Approximate values from a learned model for materials that may not exist (not calculations)

Within ML-r2SCAN+U, Cs2MnVO4F [Pnma] is found to have a shear modulus of 15 GPa.